Estimated by a model fitted to DFT

FeNi3(100) grown on Cu(111) by ML-estimated r2SCAN+rVV10 -> work of separation 3.88 J/m²
SrS(100) grown on MgCl2(0001) by ML-estimated r2SCAN+rVV10 -> work of separation 0.21 J/m²
P-421m AgYTe2(001) on Fm-3m TbN(100) by ML-estimated r2SCAN+rVV10 -> work of separation 0.68 J/m²
V3Si(100) grown on SnO2(110) by ML-estimated r2SCAN+rVV10 (remark: this method failed a lab check: work of separation) -> work of separation 2.91 J/m²
Hf5Si3(10-10) grown on CuInS2(110) by ML-estimated r2SCAN+rVV10 (remark: this method failed a lab check: work of separation) -> work of separation 2.81 J/m²
ZrIr3(110) grown on Rh(110) by ML-estimated r2SCAN+rVV10 -> work of separation 6.32 J/m²
Hf(0001)/Sr-terminated SrSnO3(010) stack by ML-estimated r2SCAN+rVV10 (remark: this method failed a lab check: a work of adhesion's change between two substrates) -> work of separation 1.65 J/m²
cubic HfO2(110) grown on AlF3(10-14) by ML-estimated r2SCAN+rVV10 -> work of separation 1.15 J/m²
C2/m CuAl(10-1) on Pm-3m ScRh3(100) by ML-estimated r2SCAN+rVV10 -> work of separation 4.82 J/m²
Tc(10-10) grown on monoclinic BiVO4(11-1) by ML-estimated r2SCAN+rVV10 (remark: this method failed a lab check: work of separation) -> work of separation 1.54 J/m²
ZnCN2(110) grown on KMgF3(110) by ML-estimated r2SCAN+rVV10 -> work of separation 0.56 J/m²
MoN(11-20) grown on CaPdF6(01-12) by ML-estimated r2SCAN+rVV10 (remark: this method failed a lab check: work of separation) -> work of separation 3.57 J/m²
hexagonal La(0001) grown on TaNi2(112) by ML-estimated r2SCAN+rVV10 -> work of separation 3.61 J/m²
Co2Si(001) grown on SiO2(001) [I-42d] by ML-estimated r2SCAN+rVV10 (remark: this method failed a lab check: work of separation) -> work of separation 1.86 J/m²
Ta2Te3(20-1) grown on AlB2-type YSi2(10-11) by ML-estimated r2SCAN+rVV10 -> work of separation 0.53 J/m²
P-3m1 TiTe2(0001) on Fd-3m C(111) by ML-estimated r2SCAN+rVV10 (remark: this method failed a lab check: work of separation) -> work of separation 1.29 J/m²
Pm-3m NbO(100) on Fm-3m SrS(100) by ML-estimated r2SCAN+rVV10 (remark: this method failed a lab check: work of separation) -> work of separation 1.77 J/m²
Ca2AsI(10-14) grown on InGaSb2(100) [zincblende (110)] by ML-estimated r2SCAN+rVV10 -> work of separation 0.6 J/m²
WB(001) grown on FeGa3(101) by ML-estimated r2SCAN+rVV10 (remark: this method failed a lab check: work of separation) -> work of separation 3.24 J/m²
Ac(110) grown on FeAs2(010) by ML-estimated r2SCAN+rVV10 (remark: this method failed a lab check: work of separation) -> work of separation 2.09 J/m²
Fm-3m TiC(100) on P4/nmm PrOBr(001) by ML-estimated r2SCAN+rVV10 (remark: this method failed a lab check: work of separation) -> work of separation 0.3 J/m²
ZrTe3(001) grown on PrB6(111) by ML-estimated r2SCAN+rVV10 -> work of separation 0.55 J/m²
InTe(111) grown on Ta2GaC(0001) by ML-estimated r2SCAN+rVV10 -> work of separation 2.54 J/m²
P-421c Pd4Se(110) on P-6m2 MoC(11-20) by ML-estimated r2SCAN+rVV10 -> work of separation 3.9 J/m²